Estimated by a model fitted to DFT

SiC [P63mc], Cd migration by the vacancy mechanism, 4H, on Si's site, paired with a vacancy of Si, charge -4; ML-r2SCAN; migration barrier 3.58 eV
tetragonal ZrO2, W in interstitial configuration [+2]; surrogate r2SCAN; diffusion barrier 2.07 eV
HfO2 [P21/c, monoclinic], vanadium hopping between interstitial positions, monoclinic, 5+ charge state; ML-estimated r2SCAN; migration barrier 2.15 eV
LiTaO3, O-site Se with an adjacent O vacancy carrying total charge +2, rhombohedral; surrogate r2SCAN; migration energy 2.35 eV